Machine-learning estimates (not simulated directly).

compound  space group  theory  hole effective mass m$_h$* [m₀]
BaCu$_2$S$_3$Sr  P4/mbm  ML-DFT (r2SCAN)  1.3
As$_2$Pd$_3$S$_2$Se$_6$  P-3m1  ML-r²SCAN+rVV10  1.3
B12H13F3N2O5  P1  ML-r²SCAN+rVV10  9
GaMn$_3$O$_{24}$P$_6$Sc$_2$  P-1  ML-r²SCAN+U  11
rhombohedral B4Bi3ErO12  R32  ML-DFT (r2SCAN)  2.0
Co$_2$MgNaO$_4$  P-1  ML-r²SCAN+U  4
Ca(SH)$_2$ (calcium hydrosulfide)  Pnnm  ML-DFT (r2SCAN)  1.2
O$_6$SiSr$_2$W  P2$_1$  ML-r²SCAN+U  5
Cl$_6$KNa$_2$Sb  R3  ML-r²SCAN+rVV10  13
Ag$_2$OSe$_3$SiSn  Cm  ML-r²SCAN+rVV10  0.6
AgF$_3$Ge  Cmc2$_1$  ML-DFT (r2SCAN)  3.0
HfO$_{12}$Re$_2$Ti$_3$  P4/mmm  ML-r²SCAN+U  1.7